A fitted model's guesses for real and hypothetical materials (not calculations)

Crystal, Space group, Method, Interband contribution to ε_2 at 1 eV
V₄W₂Se₃C₃, P3m1, ML-r²SCAN, 34